Machine-learning estimates, not calculations

At the estimated HSE06 hybrid DFT level, Na on Zr's site next to interstitial F in HfZrO4 in Pc (an ordered alloy) shows a pairing energy (Na_Zr[-] + F_i[0] → (Na_Zr-F_i)[-], energy cost of separating the pair) of 1.56 eV.